Machine-learning estimates for possibly hypothetical materials.

According to ML-DFT (r2SCAN), a (103)-oriented O$_2$Ti surface [P4$_1$2$_1$2] has a valence band maximum below the vacuum level of 7.75 eV. At the ML-r2SCAN+rVV10 level, a (010)-oriented O$_4$SiSn surface [Cmcm] shows a valence band maximum below the vacuum level of 8.47 eV. According to ML-DFT (r2SCAN), a (120)-oriented As$_2$Ge surface [Pbam] has a valence band maximum below the vacuum level of 5.23 eV. According to ML-DFT (r2SCAN), a (100)-oriented O$_{13}$Pb$_4$Ti$_2$V$_2$ surface [C222$_1$] has a valence band maximum below the vacuum level of 6.23 eV. At the ML-r2SCAN+U level, a (11$\bar{2}$0)-oriented Cu$_3$O$_6$Sr$_2$Zn surface [R3c] shows a valence band maximum below the vacuum level of 4.75 eV. At the ML-DFT (r2SCAN) level, a (001)-oriented Cl$_2$Ga$_2$SeTe surface [P2$_1$] shows a valence band maximum below the vacuum level of 7.06 eV. According to ML-DFT (r2SCAN), the (110) surface of SiS2 [I-42d] has a valence band maximum below the vacuum level of 6.87 eV. At the ML-DFT (r2SCAN) level, a (20$\bar{2}$1)-oriented BiGeISe$_2$ surface [P6$_3$mc] shows a valence band maximum below the vacuum level of 5.44 eV. At the ML-r2SCAN+rVV10 level, the (11-20) surface of Mg12P11N25 [P3c1] shows a valence band maximum below the vacuum level of 4.64 eV. At the ML-r2SCAN+rVV10 level, a (10$\bar{2}$)-oriented CuSeTeY surface [P2$_1$/c] shows a valence band maximum below the vacuum level of 4.98 eV. According to ML-DFT (r2SCAN), the (20-21) surface of SrPdCr2O8 [P-3] has a valence band maximum below the vacuum level of 6.82 eV. According to ML-DFT (r2SCAN), a (111)-oriented AlAsGa$_5$Sb$_5$ surface [Pmm2] has a valence band maximum below the vacuum level of 4.81 eV.